compound & functional & remark & electron injection barrier [eV] \\
\hline
Ta3B4 on InGaP2(001) & ML-r2SCAN with HSE06 band edges & this method failed a lab check & 0.84 \\
Zr3In on N-terminated diamond(001) & ML-r2SCAN with HSE06 band edges & this method failed a lab check & 3.54 \\
PtSi/H-terminated diamond(001) interface & ML-r2SCAN with HSE06 band edges & this method failed a lab check & 4.90 \\
Hf3Rh5 on SiGe(110) & ML-r2SCAN with HSE06 band edges & this method failed a lab check & 0.70 \\
ReO3 on Si(110) & ML-r2SCAN with HSE06 band edges & this method failed a lab check & 0.53 \\
Co/6H-SiC(000-1) interface & ML-r2SCAN with HSE06 band edges & this method failed a lab check & 1.15 \\
HfSi$_{2}$/4H-SiC(000-1) interface & ML-r2SCAN with HSE06 band edges & this method failed a lab check & 1.66 \\
Ru$_{2}$P/β-Ga$_{2}$O$_{3}$(001) interface & ML-r2SCAN with HSE06 band edges & this method failed a lab check & 0.91 \\